entry: DySeF | ML-estimated formation energy | -3.1 eV per atom
entry: H2PbS2O7 | ML-estimated formation energy | -1.3 eV per atom
entry: HfZn3 | ML-estimated formation energy | -0.36 eV per atom
entry: ErH3 (R-3, #148) | ML-estimated formation energy | -0.64 eV per atom
entry: CeHoO3 | ML-estimated formation energy | -3.8 eV per atom
entry: GaF | ML-estimated formation energy | -1.8 eV per atom
entry: Li2Ag2MoO5 | ML-estimated formation energy | -1.7 eV per atom
entry: Ge2FePt | ML-estimated formation energy | -0.30 eV per atom